Estimated by a model fitted to DFT

crystal; theory; remark; work of separation [J m-2]
cubic Ir(110)/orthorhombic Ti3B4(001); ML-predicted r2SCAN+rVV10; -; 5.61
L-Mg2NF(101)/cubic BeS(110); ML-predicted r2SCAN+rVV10; -; 0.67
NaCl-type ThGe(100)/cubic LaMg2(100); ML-predicted r2SCAN+rVV10; -; 1.71
Pm-3m YPt3(111) on Fd-3m Ge(111); ML-predicted r2SCAN+rVV10; this method failed a lab check: work of separation; 2.66
rhombohedral CaPtF6(01-12)/tetragonal Zr3GeO8(101); ML-predicted r2SCAN+rVV10; -; 0.9
P4/nmm TaMoN(001) on P4132 Mo3Al2C(100); ML-predicted r2SCAN+rVV10; -; 2.8
Ir(111) on a cubic perovskite-structured SrMoO3(110) substrate; ML-predicted r2SCAN+rVV10; this method has passed no lab check, and failed one on pairs that react; 2.3
CsCl-type NdZn(100)/cubic LaZn(110); ML-predicted r2SCAN+rVV10; -; 2.09